{"formula": "tetragonal AlAu4In4", "sg": "#139", "xc": "ML-r2SCAN", "C_abs/V of a small sphere in water (700–1350 nm) [μm²/μm³]": 1.92}
{"formula": "orthorhombic BaGa2Mg2Zn9", "sg": "#51", "xc": "ML-r2SCAN", "C_abs/V of a small sphere in water (700–1350 nm) [μm²/μm³]": 2.75}